ML-HSE06 gives triclinic Bi1 Cu1 O8 W2 [P-1] an electronic permittivity of 5.17. ML-HSE06 predicts that orthorhombic Cd1 Fe2 Ge1 O9 Ti2 [P2_12_12_1] has an electronic permittivity of 4.63. ML-r2SCAN predicts that tetragonal La2 Mg1 S4 [I-42d] has an electronic permittivity of 6.84. ML-HSE06 gives monoclinic As1 Cr3 O13 P2 Sr1 [P2_1/m] an electronic permittivity of 3.49. ML-r2SCAN and HSE06 gives tetragonal Ir1 O4 Rb4 [I4/mmm] an electronic permittivity of 3.19. ML-HSE06, on the structure from r2SCAN gives Na4Li4P2Ru3O15 [P-1] an electronic permittivity in HSE06 of 3.73. ML-r2SCANh predicts that hexagonal H16C13O4 [P6_3mc] has an electronic permittivity of 2.51. ML-r2SCAN and r2SCAN+rVV10 predicts that triclinic CdCON2H4Cl2 [P-1] has an electronic permittivity of 2.82.